Y₃Cu₄La₄ intermetallic (P4/mmm)
functional: ML-r2SCAN
lowest bare plasma energy over all polarisations: 2.5 eV

YAg₅Au₆ intermetallic (P2/m)
functional: ML-r2SCAN
lowest bare plasma energy over all polarisations: 4.9 eV

Pt5Sn (Cmmm)
functional: ML-r2SCAN
lowest bare plasma energy over all polarisations: 3.7 eV

Y₄SnSb₂Te (P2/m)
functional: ML-r2SCAN+rVV10
lowest bare plasma energy over all polarisations: 2.0 eV

titanium nickel telluride Ti₅NiTe₃ (P6₃/mcm)
functional: ML-r2SCAN
lowest bare plasma energy over all polarisations: 1.7 eV

La₂Ni₄Sb₃N (P4̄m2)
functional: ML-r2SCAN
lowest bare plasma energy over all polarisations: 2.3 eV

Be8Zn3Cu6Pd9 (I4/mmm)
functional: ML-r2SCAN
lowest bare plasma energy over all polarisations: 5.0 eV

Sr₃La₄Cr₄Pd intermetallic (P6̄2m)
functional: ML-r2SCAN
lowest bare plasma energy over all polarisations: 1.3 eV

Ba₂IrAu intermetallic (I4/mmm)
functional: ML-r2SCAN
lowest bare plasma energy over all polarisations: 2.0 eV

lanthanum dialuminide (P2/m)
functional: ML-r2SCAN
lowest bare plasma energy over all polarisations: 2.9 eV

zirconium rhodium germanide ZrRhGe (P6̄2m)
functional: ML-r2SCAN
lowest bare plasma energy over all polarisations: 1.9 eV

MgAgZn₅ intermetallic (P4/mmm)
functional: ML-r2SCAN
lowest bare plasma energy over all polarisations: 7.9 eV